Task: estimate the ML-r²SCAN result for Na4Ge5O12 in P-1.
Answer: shear modulus 38.7 GPa

Task: estimate the ML-r²SCAN result for Al4Os3 in R-3m.
Answer: shear modulus 110 GPa